At the ML-r2SCAN level, crystalline Ti on a-ZrO2, with 7 interfacial O atoms per nm² (remark: a learned potential made the glass) shows a unrelaxed work of separation of 4.1 J/m².

According to ML-r2SCAN, ReTi on amorphous Al2O3 (remark: a learned potential made the glass) has a unrelaxed work of separation of 3.3 J/m².

According to ML-r2SCAN, crystalline Nb3Ni on amorphous ZrO2 with 4.5 O/nm² between them (remark: a learned potential made the glass) has a unrelaxed work of separation of 3.4 J/m².

According to ML-r2SCAN, MoSi3 on a-Al2O3, with 2 interfacial O atoms per nm² (remark: a learned potential made the glass) has a unrelaxed work of separation of 1.9 J/m².

According to ML-r2SCAN, crystalline Ti3BeC4 on a-HfO2 (remark: a learned potential made the glass) has a unrelaxed work of separation of 3.4 J/m².

According to ML-r2SCAN, CuTi on a-ZrO2, with 7 interfacial O atoms per nm² (remark: a learned potential made the glass) has a unrelaxed work of separation of 3.9 J/m².

According to ML-r2SCAN, Mg3Zr on a-Al2O3 (remark: a learned potential made the glass) has a unrelaxed work of separation of 1.6 J/m².

At the ML-r2SCAN level, largely disordered RuY on a-HfO2, with 2 interfacial O atoms per nm² (remark: a learned potential made the glass) shows a unrelaxed work of separation of 4.0 J/m².

At the ML-r2SCAN level, In3Mn on a-Al2O3, with 2 interfacial O atoms per nm² (remark: a learned potential made the glass) shows a unrelaxed work of separation of 1.3 J/m².

At the ML-r2SCAN level, largely disordered Ca3Ba on amorphous HfO2 with 7 O/nm² between them (remark: a learned potential made the glass) shows a unrelaxed work of separation of 3.1 J/m².

According to ML-r2SCAN, Tc on amorphous HfSiO4 with 7 O/nm² between them (remark: a learned potential made the glass) has a unrelaxed work of separation of 1.4 J/m².

At the ML-r2SCAN level, CaOs on a-SiO2 (remark: a learned potential made the glass) shows a unrelaxed work of separation of 2.2 J/m².